# Predictions of a model fitted to DFT for materials that may not exist

Formula, Space group, Case, Theory, Remark, Result
Be27PoS26, F-43m, "beryllium vacancy diffusion, ion charge: 1, path: the easiest", ML-HSE06 on a learned potential's paths, -, activation energy for migration 1.67 eV
amorphous Ta0.83Zr0.17O2.415, -, -, ML-DFT-r2SCAN, a learned potential made the glass, ε(0) 19.7